C5H11Cl2O3Si in P-1, #2 | ML-r2SCAN+SOC | valence spin splitting coefficient α: 0.0000 eV Å
NaLuBaSe3 in Cmcm, #63 | ML-r2SCAN+SOC | valence spin splitting coefficient α: 0.0000 eV Å